However they are worded, all statements below give machine-learned estimates of the named method's results, not calculations or measurements. Some random noise has been added.

The entry for H on Ge's site next to vanadium on Ge's site in zinc-blende SiGe (F-43m, an ordered alloy) records the estimated DFT-HSE06 E_bind (neutral pair from neutral constituents, isolated defects minus complex) as 2.2 eV.
Evaluating the E_bind (neutral pair from neutral constituents, > 0 is attractive) for the Li(Si)-Fe(Si) associate in diamond cubic Si (Fd-3m, cubic) with estimated DFT-HSE06 gives 1.5 eV.
Q: What is the estimated DFT-HSE06 overall cluster binding energy (all species neutral, positive when more stable than the fully separated parts) for the vacancy-centred InAlV cluster in α-germanium? A: about 1.6 eV.
According to estimated DFT-HSE06, the binding energy (energy cost of separating the pair) for neutral defects for a complex of an As substitutional and a Ni substitutional in Si equals 1.44 eV.
Estimated DFT-HSE06 | the complex formed when the Ni interstitial joins the dopant-decorated vacancy SeV in elemental silicon | interstitial binding energy (relative to the existing neutral cluster and a distant neutral interstitial, positive if bound) | about 3.32 eV
Entry for an Y atom occupying a Si lattice site paired with an Al atom occupying a Ge lattice site in zinc-blende Si0.5Ge0.5 (ordered alloy): estimated DFT-HSE06 binding energy (positive if they attract) (between neutral defects) = 1.2 eV.
Estimated DFT-HSE06 | Mo on Ge's site next to interstitial W in diamond-cubic Ge (Fd-3m) | binding energy of the complex (neutral defects, energy released on pairing) | 2.2 eV
Within estimated DFT-HSE06, the attachment energy (one extra neutral interstitial joining a neutral cluster, positive if bound) for an interstitial Mn atom trapped by a vacancy decorated with three Mg on adjacent substitutional sites in diamond cubic silicon comes to 2.6 eV.
With the estimated DFT-HSE06 functional, the association energy (positive means attraction) for neutral pair from neutral constituents for Ni on Si's site next to interstitial Al in diamond cubic Si (Fd-3m) works out to 2.9 eV.
If you need the pair binding energy (neutral defects, positive means attraction) for the manganese–molybdenum complex (Mn_Si–Mo_Si) in Si, estimated DFT-HSE06 gives 1.78 eV.
According to estimated DFT-HSE06, the overall binding energy for a vacancy whose nearest neighbours include one Mg and one Se in diamond cubic Si (remark: all defects neutral) equals 5.37 eV.
Density functional theory with estimated DFT-HSE06 puts the binding energy (positive if they attract) (between neutral defects) for Cu on Ge's site next to interstitial C in zinc-blende SiGe (F-43m, an ordered alloy) at 1.9 eV.
For the complex binding energy (neutral pair from neutral constituents, positive = bound) of Sb on Si's site next to W on Si's site in diamond cubic Si (Fd-3m), estimated DFT-HSE06 yields about 1.4 eV.
Within estimated DFT-HSE06, the Eb for neutral defects (isolated defects minus complex) for a vanadium substitutional complexed with the Co interstitial in Ge comes to 1.1 eV.
If you need the pairing energy for neutral pair from neutral constituents (energy released on pairing) for the complex formed by a substitutional bismuth dopant and a substitutional indium dopant in diamond cubic Si (Fd-3m), estimated DFT-HSE06 gives about 1.55 eV.
